Estimates for ideal, clean interfaces

Crystal; Functional; Remark; Work of separation [J/m²]
orthorhombic Cu₂GeTe₃(010) grown on rhombohedral CaCN₂(011̄2); ML-r²SCAN+rVV10; this method failed a lab check: work of separation; 0.34